According to an ML model of the study of a defect (r2SCAN, against HSE06's band edges), the Niᵢ defect in YSc₃O₆ (P2₁/m) (remark: further charges may be stable) has a defect's formation energy in mid-gap, under the growth that favours it of 2.00 eV. At the ML-r2SCAN with HSE06 band edges level, P on Zn's site in PdZn15P32 (P1) (in the growth that favours it most) (remark: further charges may be stable) shows a formation energy with Fermi level in mid gap of 1.37 eV. According to ML-r2SCAN with HSE06 band edges, the N(O) defect in KNa₂BO₃ (Pmmn) (growth conditions giving the lowest defect formation energy) (remark: further charges may be stable) has a formation energy with Fermi level in mid gap of 1.45 eV. At the ML-r2SCAN with HSE06 band edges level, the V(Y) defect in CsY₂CuSe₄ (Cmcm) (growth conditions giving the lowest defect formation energy) (remark: further charges may be stable) shows a formation energy with Fermi level in mid gap of 1.28 eV. According to ML-r2SCAN with HSE06 band edges, the Seᵢ defect in Dy₆ZrSe₆O₅ (Pc) (growth conditions giving the lowest defect formation energy) (remark: further charges may be stable) has a formation energy with Fermi level in mid gap of 2.24 eV. According to an ML model of the study of a defect (r2SCAN, against HSE06's band edges, with one trapped carrier's self-interaction removed), the K(Ba) defect in barium peroxide (I4/mmm) (remark: further charges may be stable) has a defect's formation energy in mid-gap, under the growth that favours it of -0.46 eV. At the ML-r2SCAN+rVV10 with HSE06 band edges level, the V(Cd) defect in Rb₂Cd₅As₄ (Cmcm) (growth conditions giving the lowest defect formation energy) (remark: further charges may be stable) shows a formation energy with Fermi level in mid gap of 1.06 eV. At the ML-r2SCAN+rVV10 with HSE06 band edges level, the Br(Se) defect in BiIn₂Se₄ (P4/nnc) (growth conditions giving the lowest defect formation energy) (remark: further charges may be stable) shows a formation energy with Fermi level in mid gap of 0.48 eV. According to ML-r2SCAN with HSE06 band edges, interstitial Zn in CaZrSi2O7 (C2) (in the growth that favours it most) (remark: further charges may be stable) has a formation energy with Fermi level in mid gap of 1.41 eV. At the ML-r2SCAN+rVV10 with HSE06 band edges level, the Hᵢ defect in barium hexaselenohypodiphosphate (P2₁/c) (growth conditions giving the lowest defect formation energy) (remark: further charges may be stable) shows a formation energy with Fermi level in mid gap of 1.74 eV. At the ML-r2SCAN with HSE06 band edges level, the F(O) defect in yttrium phosphate (I4₁/amd) (growth conditions giving the lowest defect formation energy) (remark: further charges may be stable) shows a formation energy with Fermi level in mid gap of 1.49 eV. According to an ML model of the study of a defect (r2SCAN, against HSE06's band edges), the Naᵢ defect in alpha-LiFeO2-type lithium indium oxide (remark: further charges may be stable) has a defect's formation energy in mid-gap, under the growth that favours it of 1.48 eV.